These calculated values have been blurred a little, so none is exact

[approximate HSE06] cubic cadmium(II) telluride, complex of P substituting for Te and Ga substituting for Cd: binding energy (positive if they attract) (between neutral defects) = 1.93 eV
[approximate HSE06] θ-Al2O3 (space group C2/m), N on O's site next to interstitial H: transition level below conduction band (+2/0) = 6.05 eV
[approximate HSE06] HfSiO4 (space group I41/amd), F on O's site next to Si on Hf's site: transition level above valence band (+2/+1) = 0.7 eV
[approximate HSE06] beta-Ga2O3 (space group C2/m), Fe on Ga's site next to S on O's site (remark: Fe_Ga–S_O(+6) may not be converged; Fe_Ga–S_O(+5) may not be converged; the host may rearrange around Fe_Ga–S_O(+5); the host may rearrange around Fe_Ga–S_O(+6)): transition level above valence band (+6/+5) = 0.25 eV
[approximate HSE06] zinc-blende indium monophosphide, Ca hopping between interstitial positions, charge state +2: migration barrier (in all three dimensions) = 0.99 eV
[approximate HSE06] wurtzite GaN (space group P63mc), Al on Ga's site next to C on N's site: binding energy (positive if they attract) (Fermi level at mid-gap) = -0.28 eV
[approximate HSE06] zinc-blende SiGe, complex of a Si vacancy and As substituting for Si, an ordered alloy (remark: As_Si–v_Si(0) can rearrange into a lower defect): binding energy (positive if they attract) (As_Si(+1) + v_Si(-1) → As_Si–v_Si(0)) = 0.44 eV
[approximate HSE06] HfZrO4 (space group Pc), La on Zr's site next to N on O's site, an ordered alloy: transition level below conduction band (+2/+1) = 3.95 eV
[approximate HSE06] cubic yttrium sesquioxide (space group Ia-3), complex of an O vacancy and Zr substituting for Y: transition level above valence band (-1/-2) = 5.14 eV
[approximate HSE06] β-trisilicon tetranitride, Na hopping between interstitial positions, charge state +1: migration barrier (along [0 0 1]) = 0.04 eV
[approximate r²SCAN] wurtzite aluminium nitride, Cr hopping between interstitial positions, charge state 0 (remark: At the highest saddle the closed shell isn't the lowest electronic state; If the spin changes on the way, to 4 unpaired electrons, the barrier in r2SCAN could be as low as 1.31 eV; If the spin changes on the way, to 4 unpaired electrons, the barrier in HSE06 could be as low as 1.23 eV; If the spin changes on the way, to 2 unpaired electrons, the barrier in r2SCAN in the smaller cell could be as low as 1.58 eV): migration barrier (within the (0 0 1) plane) = 2.85 eV
[approximate HSE06] zircon (ZrSiO4), complex of P substituting for Si and P substituting for Si: transition level above valence band (+2/0) = 4.99 eV
[approximate HSE06] diamond (carbon), Ge-vacancy complex: transition level below conduction band (+1/0) = 5.4 eV
[approximate r²SCAN] GaSb (space group F-43m), Ar migration by the interstitial mechanism, zinc-blende, charge 0: migration barrier (in all three dimensions) = 1.27 eV
[approximate HSE06] anatase titanium(IV) oxide (space group I4_1/amd), complex of Y substituting for Ti and Y substituting for Ti: transition level above valence band (-1/-2) = 0.55 eV
[approximate r²SCAN] wurtzite beryllium monoxide, P hopping between interstitial positions, charge state +5 (remark: In r2SCAN another form that isn't compact lies up to 0.1 eV below the one that the barrier counts from): migration barrier (within the (0 0 1) plane) = 2.88 eV
[approximate HSE06] monoclinic hafnium(IV) oxide, complex of a H interstitial and N substituting for O: binding energy (positive if they attract) (N_O(-1) + H_i(-1) → N_O–H_i(-2)) = -0.05 eV
[approximate HSE06] alpha-quartz SiO2 (space group P3221), interstitial F (remark: F_i(+1) can rearrange into a lower defect; F_i can rearrange into a lower defect): transition level above valence band (+1/0) = 0.76 eV
[approximate HSE06] c-elemental silicon, complex of substitutional S and substitutional Ga: binding energy (positive if they attract) (Ga_Si(-1) + S_Si(+2) → Ga_Si–S_Si(+1)) = 1.76 eV
[approximate HSE06] InGaZnO4 (space group P2/m), Ga on Zn's site next to W on In's site, an ordered alloy (remark: Ga_Zn–W_In(+4) may not be converged): transition level above valence band (+4/+3) = 2.11 eV
[approximate HSE06] zinc-blende gallium monoarsenide (space group F-43m), complex of Sn substituting for Ga and Sn substituting for Ga: binding energy (positive if they attract) (Sn_Ga(+1) + Sn_Ga(+1) → Sn_Ga–Sn_Ga(+2)) = -0.23 eV
[approximate HSE06] zinc-blende aluminium arsenide, Sn hopping between interstitial positions, charge state +2: migration barrier (in all three dimensions) = 0.84 eV
[approximate HSE06] 4H-carborundum (space group P6_3mc), complex of O substituting for C and C on the Si site: transition level above valence band (+1/0) = 2.53 eV
[approximate r²SCAN] bulk 2H-moly disulfide, V_S-mediated Se_S diffusion, charge state 0 (remark: At the highest saddle the closed shell isn't the lowest electronic state; If the spin changes on the way, to 2 unpaired electrons, the barrier in r2SCAN could be as low as 2.49 eV; If the spin changes on the way, to 2 unpaired electrons, the barrier in HSE06 could be as low as 2.41 eV): migration barrier (within the (0 0 1) plane) = 2.87 eV